Values estimated by a neural network (not simulated directly):

[ML-r2SCAN+rVV10 with HSE06 band edges] MgIn₂S₄(100) [Fd-3m] with a WN(10-12) [P-6m2] overlayer (remark: this method failed a lab check): Schottky barrier height for electrons = 0.4 eV
[ML-r2SCAN+rVV10 with HSE06 band edges] P4/nmm HfSiS(001) on P63/mmc SrAgP(10-10), fit 2 (remark: this method failed a lab check): Schottky barrier height for electrons = 1.1 eV